Note: every value here is a machine-learned estimate of the named method's result; none was calculated or measured. Some random noise has been added.

Within the surrogate HSE06 approximation, the neutral-interstitial binding energy for the Ru interstitial trapped by the dopant-decorated vacancy GaV in Ge (Fd-3m) takes the value 3.88 eV.
With exchange and correlation described by surrogate HSE06, the neutral complex binding energy for SiGe, ordered as zinc blende (the real alloy is random) containing As at a site normally held by Si and one Mn atom in place of a host Ge atom as nearest neighbours is about 1.95 eV.
Q: What is the surrogate HSE06 binding energy (separated minus paired, all defects neutral) for the 1NN complex of one Fe atom in place of a host Sn atom with an interstitial Mn atom in SnO2 (P42/mnm)? A: about 3.71 eV.
This section concerns the Au(001)/rock salt-type TiN(001) interface with 7.5e14 Cr atoms per square centimetre (remark: not checked against measurements), whose relaxed work of adhesion in surrogate r2SCAN is about 1.88 J/m².
